IrO$_{6}$Sr$_{3}$Y [R$\bar{3}$c] by ML-HSE06 → electronic permittivity 4.1
AlB$_{3}$P$_{4}$ [I$\bar{4}$2m] by ML-HSEsol → electronic permittivity 9
fresnoite-type Ba$_{2}$O$_{8}$Si$_{2}$V by ML-HSE06 → electronic permittivity 3.0
Nb$_{2}$O$_{8}$RbTa [Cmc2$_{1}$] by ML-r2SCAN → electronic permittivity by r2SCAN 4.3
Ga2CrSe4 [P21] by ML-HSE06 → electronic permittivity 6.6
RbNiThS3 [Cmcm] by ML-r2SCAN → electronic permittivity by r2SCAN 6.0
AlKSe$_{2}$ [I4/mcm] by ML-r2SCAN → electronic permittivity by r2SCAN 4.3
CsO$_{8}$PaV$_{2}$ [P$\bar{3}$m1] by ML-r2SCAN → electronic permittivity 3.3